Machine-learning estimates, not calculations

According to ML-predicted HSE06, Te migration by the vacancy mechanism in HfO2 (space group Pca21) (polar orthorhombic, on O's site, paired with a vacancy of O, charge 0) has a diffusion barrier of 3.2 eV.